Machine-learning estimates, not calculations

{"formula": "beta-Ga2O3", "sg": "C2/m", "case": "F on O's site next to Mo on Ga's site", "xc": "surrogate HSE06 hybrid DFT", "remark": "shallow levels aren't counted", "charge-state transition level (2+/+) referenced to the VBM [eV]": 2.58}